Machine-learning estimates for materials that may not exist (not simulated directly)

ML-r2SCAN with HSE06 band edges run on CaBe(CO3)2 (F-43m), beryllium vacancy defect, in the growth regime where the defect forms most readily (remark: further charges may be stable) finished: E_form (EF at midgap) = -0.09 eV
ML-hybrid DFT (HSE06) run on Ba2PbGe2O7 (I4mm) finished: predicted band-gap energy = 3.76 eV
ML-r2SCAN+rVV10 with HSE06 band edges run on Mo(110)/Al2SiO5(001) interface finished: n-type Schottky barrier = 3.23 eV
ML-r2SCAN with HSE06's shift run on amorphous P68Zr18Nb7Al7 oxide (remark: a learned potential made the glass; this method failed a lab check) finished: predicted Tauc band gap = 4.91 eV
ML-hybrid DFT (HSE06) run on defect-spinel Al2S3, aluminum-site titanium (remark: further charges may be stable) finished: acceptor ionization energy (0/-) = 2.41 eV
ML-hybrid DFT (HSE06) run on Te2ScCuO6 (Fm-3m) finished: predicted band-gap energy = 1.87 eV
ML-r2SCAN+rVV10 run on (HfO2)0.581(La2O3)0.163(SrO)0.256 glass (remark: a learned potential made the glass) finished: per-atom formation energy = -3.66 eV/atom
an ML model of a dielectric-dependent hybrid+SOC run on junction between β-Al1.25In0.25Ga0.5O3 and β-(AlxGa1−x)2O3 (x = 0.375) on a (001) β-Al0.25In0.5Ga1.25O3 substrate (remark: this method failed a lab check) finished: VBO (first layer − the second layer) = -0.18 eV
ML-r2SCAN+rVV10 run on Tm2SbN (R-3m), (0001) surface plane finished: vacuum work function = 5.12 eV
ML-r2SCAN with hybrid band edges run on amorphous Pr0.9Ti0.1O0.94N0.4/Si gate stack (remark: a learned potential made the glass; this method failed a lab check; 4f levels left out) finished: CBO (insulator minus the semiconductor) = 0.93 eV
ML-r2SCAN+rVV10 run on Ga (C2/m), dilute Pd solute finished: solution energy referenced to the solute's elemental chemical potential = -0.75 eV
ML-DFT (r2SCAN) run on crystalline MoWC2 on amorphous ZrO2 with 4.5 O/nm² between them (remark: a learned potential made the glass; this method failed a lab check) finished: EWF = 4.28 eV
ML-DFT (r2SCAN) run on Si0.63Sc0.37O1.581N0.156 glass (remark: a learned potential made the glass) finished: predicted band gap including tail states = 3.65 eV
ML-DFT (r2SCAN) run on La0.77Zr0.23O0.646N0.646 glass (remark: a learned potential made the glass) finished: εs = 28.4
ML-r2SCAN+rVV10 run on hexagonal CdSe(11-20) on top of trigonal La2O3(0001), fit 2 (remark: this method failed a lab check) finished: work of separation = 0.57 J m-2
an ML model of a dielectric-dependent hybrid+SOC run on junction between β-Al0.25In0.25Ga1.5O3 and β-(AlxGa1−x)2O3 (x = 0.625) on a (−201) β-Al1.5In0.5O3 substrate (remark: this method failed a lab check) finished: CBO (second layer − the first layer) = 0.88 eV